Surrogate-model predictions

Calculations on the O–vacancy pair moving on the Si sublattice in SiC (F-43m, #216) (3C, charge state +2) with ML-estimated r2SCAN yield a migration barrier of 6.98 eV.
With estimated HSE06, we obtain for Te on N's site next to interstitial Ga in wurtzite GaN (P63mc) (remark: shallow levels aren't counted) a transition level above valence band (+4/+2) of 1.51 eV.
Calculations on a defect pair of La on the Hf site and a vacancy on the Hf sublattice (La_Hf–V_Hf) in monoclinic HfO2 with surrogate HSE06 (remark: shallow levels aren't counted) yield a transition level above valence band (-1/-3) of 2.14 eV.
Calculations on Cd on Zr's site next to interstitial H in HfZrO4 (Pc) (an ordered alloy) with surrogate HSE06 (remark: shallow levels aren't counted) yield a transition level above valence band (+1/0) of 0.87 eV.
With ML-predicted r2SCAN, we obtain for the Cd–vacancy pair moving on the Zr sublattice in ZrO2 (P42/nmc, #137) (tetragonal, charge state -6) a migration barrier of 2.69 eV.
With surrogate HSE06, we obtain for a defect pair of Fe on the Si site and Na in an interstitial position (Fe_Si–Na_i) in alpha-quartz SiO2 (P3221, #154) a binding energy (positive if they attract) (between neutral defects) of 6.43 eV.